Machine-learning estimates, not calculations

Task: estimate the surrogate r2SCAN+rVV10 result for Cu₃Ge(100)/Ag(100).
Answer: interface separation energy 2.2 J/m²

Task: estimate the surrogate r2SCAN+rVV10 result for TaN(101̄0) [P6̄m2]/SrGa₄(112).
Answer: interface separation energy 1.3 J/m²

Task: estimate the surrogate r2SCAN+rVV10 result for SrPd₂(100)/KMgF₃(110) (remark: this method failed a lab check: work of separation).
Answer: interface separation energy 0.7 J/m²

Q: What does surrogate r2SCAN+rVV10 give for Zr₅Te₆(112̄0)/Mo₃Ge(100)?
A: The interface separation energy is 2.9 J/m².

Q: What does surrogate r2SCAN+rVV10 give for P42/mnm TaO2(100) on Pm-3n Mo3Si(100)?
A: The interface separation energy is 2.7 J/m².

Task: estimate the surrogate r2SCAN+rVV10 result for AuSn₄(001)/WSe₂(0001) (remark: this method failed a lab check: work of separation).
Answer: interface separation energy 0.4 J/m²

Task: estimate the surrogate r2SCAN+rVV10 result for Fm-3m Pt(100) on I4/mmm La2O2Te(102) (remark: this method failed a lab check: work of separation).
Answer: interface separation energy 1.6 J/m²

Task: estimate the surrogate r2SCAN+rVV10 result for SrZnO₂(001)/Ba₃SiO₅(110).
Answer: interface separation energy 1.6 J/m²

Q: What does surrogate r2SCAN+rVV10 give for MgSc₂S₄(100)/KF(100)?
A: The interface separation energy is 0.4 J/m².

Q: What does surrogate r2SCAN+rVV10 give for KCl(110)/RbHoO₂(101̄4)?
A: The interface separation energy is 0.4 J/m².

Task: estimate the surrogate r2SCAN+rVV10 result for Fm-3m Co2MnSi(110) on R-3m SrZrN2(10-14) (remark: this method failed a lab check: work of separation).
Answer: interface separation energy 1.4 J/m²

Task: estimate the surrogate r2SCAN+rVV10 result for I41/amd YVO4(100) on P-3m1 HfS2(0001).
Answer: interface separation energy 0.3 J/m²